Surrogate-model predictions (not calculations)

We ran ML-r²SCAN on amorphous Ge<sub>37</sub>Se<sub>36</sub>Sb<sub>27</sub> (remark: a learned potential made the glass) and found that its ε<sub>s</sub> is 26.3. When WO<sub>3</sub>(001) on a Sr<sub>3</sub>P<sub>4</sub>(110) substrate is calculated with ML-r²SCAN+rVV10 (remark: this method failed a lab check), the work of separation per unit area is 1.23 J/m^2. We ran ML-HSE06 on a S monovacancy (V<sub>S</sub>) in Au<sub>3</sub>P<sub>4</sub>S<sub>3</sub>Cl<sub>3</sub> in Pnma, #62 (remark: further charges may be stable) and found that its (0/1−) acceptor level above the valence band is 2.33 eV. We ran ML-HSE06 on amorphous Se<sub>43</sub>Te<sub>22</sub>As<sub>20</sub>Ge<sub>15</sub> (remark: a learned potential made the glass) and found that its predicted E<sub>gap</sub> (excl. tail states) is 1.89 eV. When amorphous Nb47Si37Ga16 oxide is calculated with ML-r²SCAN with HSE06's shift (remark: a learned potential made the glass; this method failed a lab check), the predicted E<sub>Tauc</sub> is 4.51 eV. When the InGaAs<sub>2</sub>/P<sub>0.5</sub>Sc<sub>0.5</sub>O<sub>1.71</sub>N<sub>0.19</sub> interface is calculated with ML-r²SCAN with hybrid band edges (remark: a learned potential made the glass; this method failed a lab check), the conduction band lineup (insulator measured from the semiconductor) is 3.84 eV. We ran ML-r²SCAN on Pt₄₀Ir₆BiFe₉ in P4₂/mcm and found that its shear modulus G is 88 GPa. We ran ML-r²SCAN+rVV10 on Ca<sub>2</sub>ZnP<sub>2</sub> in Pnma, #62 and found that its isotopically pure average lattice thermal conductivity at 300 K (r2SCAN, BTE) is 2.67 W m⁻¹ K⁻¹. When amorphous SiO<sub>2</sub>-Y<sub>2</sub>O<sub>3</sub>-Al<sub>2</sub>O<sub>3</sub> (molar ratio 69.3:16.3:14.4) is calculated with ML-r²SCAN+rVV10 (remark: a learned potential made the glass), the formation energy is -3.24 eV atom⁻¹. When Hf<sub>2</sub>TiO<sub>6</sub> in P2<sub>1</sub>/c, #14 is calculated with ML-r²SCAN+U and HSE06, the static k value is 24.3. When the 4H-SiC/Be<sub>0.5</sub>Lu<sub>0.5</sub>O<sub>0.76</sub>N<sub>0.33</sub> interface is calculated with ML-r²SCAN with hybrid band edges (remark: a learned potential made the glass; this method failed a lab check), the conduction band lineup (insulator measured from the semiconductor) is 0.37 eV. When MgIn<sub>2</sub>As<sub>2</sub> in R-3m, #166 is calculated with ML-r²SCAN+rVV10, the predicted electronic band gap is 0.00 eV. When the (001) surface of Cu3Zn2O5 in C2 is calculated with ML-PBEsol, the E<sub>surf</sub> is 0.87 J/m^2. When CdZnTe<sub>2</sub>(001) [zincblende (100)] on a Si(100) substrate is calculated with ML-r²SCAN+rVV10 (remark: this method failed a lab check), the work of separation per unit area is 1.16 J/m^2. When crystalline ZnTiN<sub>2</sub> on top of HfO<sub>2</sub>, interfacial oxygen 4.5 nm⁻² is calculated with ML-r²SCAN (remark: a learned potential made the glass; this method failed a lab check), the effective work function is 4.62 eV. We ran ML-r²SCAN on a neutral O monovacancy (v<sub>O</sub>) in AgTiVO<sub>5</sub> in P2<sub>1</sub>/m, #11 (O-rich chemical potentials) and found that its formation enthalpy is 3.25 eV. When Zr<sub>2</sub>MoO<sub>4</sub>(PO<sub>4</sub>)<sub>2</sub> in Pbcn, #60 is calculated with ML-HSE06, the high-frequency relative permittivity is 2.90. We ran ML-r²SCAN on amorphous SiO2/HfO2 with an oxide layer of 50% Ba and 50% Ga (remark: a learned potential made the glass; this method failed a lab check; the HfO2 is largely crystalline) and found that its threshold voltage shift is -0.747 V. We ran ML-HSE06 on the (11-20) surface of MgGeO3 in R3c (from the bulk band edges) and found that its valence band maximum below the vacuum level is 9.35 eV. When Zn0.4375Cd0.5625Se/Al0.6875Ga0.3125As0.4375Sb0.5625 on Zn0.375Cd0.625Se(001) is calculated with ML-HSE06 + spin-orbit coupling (remark: this method failed a lab check), the conduction band lineup (second layer measured from the first layer) is 0.95 eV. When the (100) V<sub>5</sub>Nb<sub>5</sub>Ge<sub>6</sub> surface in Amm2, #38 is calculated with ML-RPBE, the RPBE adsorption energy of N is -1.91 eV. When Ba<sub>13</sub>Ca<sub>4</sub>Cu<sub>6</sub>Rh<sub>6</sub> in Pmma, #51 is calculated with ML-r²SCAN (remark: without LO-TO splitting), the highest Γ-point phonon frequency is 217 cm^-1. When Ca<sub>2</sub>AlSi<sub>3</sub>S<sub>5</sub> in P-3m1, #164 is calculated with ML-HSEsol, the predicted electronic band gap is 0.85 eV. When SnSi<sub>35</sub>C<sub>36</sub> in P3m1, #156 is calculated with ML-HSE06+D3, the predicted electronic band gap is 2.80 eV.